# Surrogate-model predictions

[ML-r2SCAN+rVV10] As-Se-Ge glass (31 at.% Se and 28 at.% Ge, balance As) (remark: a learned potential made the glass): ⟨CN⟩ = 3.0
[ML-r2SCAN shifted to the HSE06 gap] SrRh2O4 (Fd-3m): optical absorption edge at 1 μm⁻¹ (direct transitions only) = 3.22 eV